Estimated by a model fitted to DFT

{"formula": "rhombohedral Pd20Te7(01-12) on top of perovskite calcium stannate (001)", "xc": "surrogate r²SCAN+rVV10", "remark": "this method failed a lab check: work of separation", "work of separation [J/m²]": 1.04}
{"formula": "C15 PrMg2(100) on top of hexagonal vanadium phosphide (10-10)", "xc": "surrogate r²SCAN+rVV10", "work of separation [J/m²]": 2.64}
{"formula": "NiAs-type rhodium monotelluride (10-11) on top of trigonal tantalum hemicarbide (01-11)", "xc": "surrogate r²SCAN+rVV10", "work of separation [J/m²]": 2.59}
{"formula": "cubic gallium arsenide (100) on top of tetragonal InGaAs2(100) [zincblende (110)]", "xc": "surrogate r²SCAN+rVV10", "work of separation [J/m²]": 0.85}
{"formula": "anti-ThCr2Si2-type Gd2BiO2(103) on top of β-Mo2N(100)", "xc": "surrogate r²SCAN+rVV10", "work of separation [J/m²]": 1.97}
{"formula": "cubic Laves phase PrPt2(110) on top of C15 YPt2(110)", "xc": "surrogate r²SCAN+rVV10", "work of separation [J/m²]": 3.94}
{"formula": "α-Pt2Si(101) on top of hexagonal scandium monotelluride (10-13)", "xc": "surrogate r²SCAN+rVV10", "work of separation [J/m²]": 2.71}
{"formula": "L21 Co2FeAl(110) on top of orthorhombic Ir2Si(100)", "xc": "surrogate r²SCAN+rVV10", "work of separation [J/m²]": 3.98}
{"formula": "TiAl(101) on C-ended Ti3AlC(001) (antiperovskite structure)", "xc": "surrogate r²SCAN+rVV10", "remark": "this method has passed no lab check, and failed one on pairs that react", "work of separation [J/m²]": 3.39}
{"formula": "P4/mmm PdHg(101) on P42/nmc ZrO2(101)", "xc": "surrogate r²SCAN+rVV10", "remark": "this method failed a lab check: work of separation", "work of separation [J/m²]": 0.68}
{"formula": "half-Heusler lithium zinc nitride (110) on top of spinel zinc rhodium oxide (110)", "xc": "surrogate r²SCAN+rVV10", "work of separation [J/m²]": 2.23}
{"formula": "cubic cesium auride (110) on top of orthorhombic strontium stannate (010)", "xc": "surrogate r²SCAN+rVV10", "work of separation [J/m²]": 0.98}
{"formula": "I4/mmm NbGa3(101) on Pm-3n Nb3Pt(110)", "xc": "surrogate r²SCAN+rVV10", "work of separation [J/m²]": 4.23}
{"formula": "cubic ceria(110) on top of pyrochlore calcium pyroniobate (110)", "xc": "surrogate r²SCAN+rVV10", "work of separation [J/m²]": 1.31}
{"formula": "P63/mmc Tc(0001) on Pm-3n V3Sb(110)", "xc": "surrogate r²SCAN+rVV10", "work of separation [J/m²]": 5.52}
{"formula": "N-terminated antiperovskite-type Ti3AlN(001) covered by niobium(110)", "xc": "surrogate r²SCAN+rVV10", "remark": "this method has passed no lab check, and failed one on pairs that react", "work of separation [J/m²]": 3.58}